* Hf₆Ru₅Ni (Immm): ML-r²SCAN E_form (SOC) -0.75 eV per atom
* NaLi₂PaS₄ (P2/m): ML-r²SCAN + SOC conduction-electron spin splitting 0.0 meV
* P41212 Ti5Si4(001) on Cmcm SrSn(111), fit 2: ML-r²SCAN+rVV10 contact potential difference Φ(Ti₅Si₄) − Φ(SrSn) 0.41 eV
* La₂Pt₃GaSi₄ (Ibam): ML-r²SCAN interband ε_2 at 3 eV 13.5